Rough figures, taken from calculations and perturbed at random.

For a WSi₂N₄/SnS₂ van der Waals heterostructure, we find the approximate r2SCAN+rVV10 with HSE06 band edges E_c(WSi₂N₄) - E_c(SnS₂) to be 1.94 eV.
For a WSe₂/GaSe van der Waals heterostructure, we find the approximate r2SCAN+rVV10 with HSE06 band edges E_c(WSe₂) - E_c(GaSe) to be -0.44 eV.
With exchange and correlation described by approximate r2SCAN+rVV10 with HSE06 band edges, the E_c(Ca(OH)₂) - E_c(MoS₂) for a Ca(OH)₂/MoS₂ van der Waals heterostructure is about 2.9 eV.
This section concerns ZrS2 on WSe2, whose E_c(ZrS₂) - E_c(WSe₂) in approximate r2SCAN+rVV10 with HSE06 band edges is -1.34 eV.
Within approximate r2SCAN+rVV10 with HSE06 band edges, the E_c(ZrSe₂) - E_c(PtTe₂) for a ZrSe₂/PtTe₂ van der Waals heterostructure (remark: unreliable, as it has next to no gap) comes to -0.24 eV.
The approximate r2SCAN+rVV10 with HSE06 band edges functional places the E_c(InOBr) - E_c(MgCl₂) for InOBr on MgCl2 at about -2.82 eV.
Modelling YOBr on BN with approximate r2SCAN+rVV10 with HSE06 band edges, one finds that the E_c(YOBr) - E_c(BN) is -1.18 eV.
The E_c(LaOI) - E_c(ZrNCl) that approximate r2SCAN+rVV10 with HSE06 band edges assigns to LaOI on ZrNCl is 2.4 eV.
